Estimated by a model fitted to DFT

[ML-estimated r2SCAN+rVV10] Fd-3m Si(110) on Pnma LaFeO3(100): interfacial work of separation = 2.07 J/m2